| crystal | space group | system | theory | remark | result |
|---|---|---|---|---|---|
| bytízite (Cu3SbSe3) | - | Cu vacancy, in the growth that favours it most | ML-r²SCAN with HSE06 band edges | further charges may be stable | E_form (E_F at midgap) -0.22 eV |
| ordered Mg0.5Zn0.5Te | P-4m2, tetragonal | Te self-interstitial, in the growth that favours it most | ML-r²SCAN+rVV10 with HSE06 band edges | further charges may be stable | E_form (E_F at midgap) 1.71 eV |
| IrPTe | Pbca, orthorhombic | substitutional Si on the P site, in the growth that favours it most | ML-r²SCAN with HSE06 band edges | further charges may be stable | E_form (E_F at midgap) 0.45 eV |
| ordered In0.875Ga0.125As | F-43m, cubic | substitutional Mg on the Ga site, in the growth that favours it most | ML-r²SCAN+rVV10 with HSE06 band edges | further charges may be stable | E_form (E_F at midgap) 0.33 eV |
| BiAlO3 | R-3c | Bi vacancy, in the growth that favours it most | ML-r²SCAN with HSE06 band edges | further charges may be stable | E_form (E_F at midgap) 0.54 eV |
| SrCaHf2ScCoO9 | P212121 | F on O's site, in the growth that favours it most | ML-r²SCAN with HSE06 band edges | further charges may be stable | E_form (E_F at midgap) 0.38 eV |
| SrCuScSe3 | P21/m, monoclinic | substitutional Dy on the Sr site, in the growth that favours it most | ML-r²SCAN with HSE06 band edges | further charges may be stable | E_form (E_F at midgap) 0.83 eV |
| NiSi7N10 | Pc | Pt on Ni's site, in the growth that favours it most | ML-r²SCAN with HSE06 band edges | further charges may be stable | E_form (E_F at midgap) 3.27 eV |
| InSiTe3 | P-31m, trigonal | substitutional N on the Te site, in the growth that favours it most | ML-r²SCAN+rVV10 with HSE06 band edges | further charges may be stable | E_form (E_F at midgap) 3.49 eV |
| Sr2P2S6 | P21/c, monoclinic | substitutional Bi on the S site, in the growth that favours it most | ML-r²SCAN with HSE06 band edges | further charges may be stable | E_form (E_F at midgap) 1.99 eV |
| K3SiS3 | C2/m, monoclinic | K vacancy, in the growth that favours it most | ML-r²SCAN+rVV10 with HSE06 band edges | further charges may be stable | E_form (E_F at midgap) -0.21 eV |
| MgHg4S5 | I-4m2 | interstitial H | an ML model of the study of a defect (r²SCAN+rVV10, against HSE06's band edges) | further charges may be stable | defect formation energy for a midgap Fermi level, minimized over the allowed atomic chemical potentials 0.50 eV |